ML estimates (not first-principles results)

Formula  Theory  Volumetric mass density [g/cm3]
amorphous Ge40Ga8S52  an ML model of a learned potential  3.54
amorphous GaO1.091N0.273  an ML model of a learned potential  4.37
amorphous 27.7Al2O3-54SiO2-18.2La2O3 (mol%)  an ML model of a learned potential  3.64
amorphous Si0.53Ti0.47O1.195N0.537  an ML model of a learned potential  3.31
amorphous As18Ge8Te74  an ML model of a learned potential  5.48
amorphous 94.2GeO2-5.8Ta2O5 (mol%)  an ML model of a learned potential  3.61
amorphous Si24Sb10Se55Te11  an ML model of a learned potential  3.77
amorphous Ga16Si21As63  an ML model of a learned potential  4.30
amorphous Si19Sb6S75  an ML model of a learned potential  2.05
amorphous Y50Sr26Sb24 oxide  an ML model of a learned potential  4.68
amorphous Si0.68Y0.16Ta0.16O1.15N0.567  an ML model of a learned potential  4.05
amorphous Si65Sc26Y9 oxide  an ML model of a learned potential  2.82